Estimates from a network trained on simulations (not simulated directly).

| Crystal | Symmetry | Theory | ΔEf [eV/atom] |
|---|---|---|---|
| Co5IrGa6 | Cmmm | ML-r²SCAN | -0.2 |